Calculated results with some random noise added

| Compound | Symmetry | Case | Functional | Remark | Result |
|---|---|---|---|---|---|
| HfO2 | Pca21 | Mg on Hf's site next to N on O's site | approximate HSE06 | the host may rearrange around Mg_Hf–N_O(+5); Mg_Hf–N_O(+5) may not be converged; the host may rearrange around Mg_Hf(0); the host may rearrange around N_O(+5); N_O(+5) may not be converged | complex binding energy ((Mg_Hf–N_O) (q = +5) formed from Mg_Hf (q = 0) + N_O (q = +5), isolated defects minus complex) 2.87 eV |
| wurtzite aluminium nitride | P63mc | Zn_Al–Va_Al pair | approximate HSE06 | Zn_Al–v_Al(+1) can rearrange into a lower defect; Zn_Al–v_Al can rearrange into a lower defect; v_Al can rearrange into a lower defect | complex binding energy (Fermi level at the valence band maximum, isolated defects minus complex) 0.07 eV |